Output of a DFT surrogate for materials that may not exist (not calculations).

crystal; symmetry; system; functional; remark; result
MgV2S6; Pbcn; (110) surface, from the bulk band edges; ML-DFT-HSE06; -; ionization energy 6.67 eV
LaIn3O6; C2/c; (10-1) surface; ML-DFT-r2SCAN; -; ionization energy 5.97 eV
glassy Se75Ga25; -; -; an ML model of a learned potential; -; density 4.41 g/cm³
MgI2(0001) covered by CuAlTe2(001); -; -; ML-r2SCAN+rVV10; this method failed a lab check; work of separation 0.13 J/m²
amorphous SiO2/HfO2 interface modified by an oxide layer of 50 at.% Ca and 50 at.% Tl on a cation basis; -; -; ML-DFT-r2SCAN; "a learned potential made the glass; this method failed a lab check; the HfO2 is largely crystalline"; threshold shift -1.025 V
Os3Ta on top of amorphous HfO2; -; -; ML-DFT-r2SCAN; a learned potential made the glass; unrelaxed work of separation 2.88 J/m²
P21/c As2Se3(010) on I4/mcm SrS2(001), fit 2; -; -; ML-r2SCAN+rVV10; this method failed a lab check; work of separation 0.37 J/m²
α-HfNI; -; -; ML-r2SCAN+rVV10; -; predicted band gap 1.95 eV